| Crystal | Symmetry | System | Theory | Remark | Result |
|---|---|---|---|---|---|
| cadmium(0001)/bismuth telluride monolayer junction | - | - | ML-r2SCAN+rVV10 | - | unrelaxed work of adhesion 0.5 J/m^2 |
| TiZrCa2Si2O10 | P-1 | carbon substituting for oxygen | ML-DD-RSH-CAM | further charges may be stable | (0/1+) level relative to the valence band maximum 4.6 eV |
| Ag5La4Ba | P4/mmm | - | ML-r2SCAN | - | bulk modulus 46 GPa |
| NbCa23N12 | Pmm2 | - | ML-r2SCAN | - | predicted bandgap energy 0.0 eV |